Nb2Se on H-terminated diamond(001) | ML-r2SCAN with HSE06 band edges (remark: this method failed a lab check) | electron barrier: 4.90 eV
Zr3Si2 contact to AlGaAs2(110) | ML-r2SCAN with HSE06 band edges (remark: this method failed a lab check) | electron barrier: 0.74 eV
HfC contact to ZnO(000-1) | ML-r2SCAN with HSE06 band edges (remark: this method failed a lab check) | electron barrier: 0.07 eV
Ca5Si3 contact to AlGaN2(000-1) | ML-r2SCAN with HSE06 band edges (remark: this method failed a lab check) | electron barrier: 2.35 eV
Mo5Si3 contact to InAs(100) | ML-r2SCAN with HSE06 band edges (remark: this method failed a lab check) | electron barrier: -0.35 eV
ZrZn2 on Si(001) | ML-r2SCAN with HSE06 band edges (remark: this method failed a lab check) | electron barrier: 0.24 eV
ScAl3 on SiGe(001) | ML-r2SCAN with HSE06 band edges (remark: this method failed a lab check) | electron barrier: 0.41 eV
Ni2Ge contact to ZnO(10-10) | ML-r2SCAN with HSE06 band edges (remark: this method failed a lab check) | electron barrier: 0.06 eV
HfRh3 contact to CdS(10-10) | ML-r2SCAN with HSE06 band edges (remark: this method failed a lab check) | electron barrier: 0.12 eV
Nb3Pb contact to 6H-SiC(0001) | ML-r2SCAN with HSE06 band edges (remark: this method failed a lab check) | electron barrier: 0.71 eV
Cu2As on c-BN(001) | ML-r2SCAN with HSE06 band edges (remark: this method failed a lab check) | electron barrier: 3.39 eV
ScGa2 on β-Ga2O3(001) | ML-r2SCAN with HSE06 band edges (remark: this method failed a lab check) | electron barrier: -0.07 eV
TiAl3 contact to 3C-SiC(100) | ML-r2SCAN with HSE06 band edges (remark: this method failed a lab check) | electron barrier: 0.39 eV
TaB on GaN(0001) | ML-r2SCAN with HSE06 band edges (remark: this method failed a lab check) | electron barrier: 0.95 eV
RuB2 on c-BN(001) | ML-r2SCAN with HSE06 band edges (remark: this method failed a lab check) | electron barrier: 3.00 eV
Ta5As4 contact to AlGaN2(10-10) | ML-r2SCAN with HSE06 band edges (remark: this method failed a lab check) | electron barrier: 1.70 eV
TaPd3 contact to c-BN(001) | ML-r2SCAN with HSE06 band edges (remark: this method failed a lab check) | electron barrier: 3.13 eV
MoSi2 contact to AlN(000-1) | ML-r2SCAN with HSE06 band edges (remark: this method failed a lab check) | electron barrier: 1.93 eV
LaRh3 on GaN(000-1) | ML-r2SCAN with HSE06 band edges (remark: this method failed a lab check) | electron barrier: 1.53 eV
TaSn2 contact to SiGe(100) | ML-r2SCAN with HSE06 band edges (remark: this method failed a lab check) | electron barrier: 0.74 eV
Rh3Te2 contact to Ge(110) | ML-r2SCAN with HSE06 band edges (remark: this method failed a lab check) | electron barrier: 0.67 eV
YRh contact to GaAs(100) | ML-r2SCAN with HSE06 band edges (remark: this method failed a lab check) | electron barrier: 0.32 eV
WB2 contact to F-terminated diamond(111) | ML-r2SCAN with HSE06 band edges (remark: this method failed a lab check) | electron barrier: 1.00 eV
PtSn4 contact to AlN(10-10) | ML-r2SCAN with HSE06 band edges (remark: this method failed a lab check) | electron barrier: 2.69 eV
AuGa2 contact to 4H-SiC(0001) | ML-r2SCAN with HSE06 band edges (remark: this method failed a lab check) | electron barrier: 1.43 eV
CoSn2 contact to AlN(000-1) | ML-r2SCAN with HSE06 band edges (remark: this method failed a lab check) | electron barrier: 3.33 eV
TiZn3 contact to Si(100) | ML-r2SCAN with HSE06 band edges (remark: this method failed a lab check) | electron barrier: 0.29 eV
PtSi contact to GaN(0001) | ML-r2SCAN with HSE06 band edges (remark: this method failed a lab check) | electron barrier: 1.06 eV
Zr2Ag contact to diamond(100) | ML-r2SCAN with HSE06 band edges (remark: this method failed a lab check) | electron barrier: 4.00 eV
TaMoN contact to GaN(0001) | ML-r2SCAN with HSE06 band edges (remark: this method failed a lab check) | electron barrier: 0.63 eV
ScNi2Ga on GaAs(001) | ML-r2SCAN with HSE06 band edges (remark: this method failed a lab check) | electron barrier: 0.32 eV
VPt3 contact to c-BN(110) | ML-r2SCAN with HSE06 band edges (remark: this method failed a lab check) | electron barrier: 3.25 eV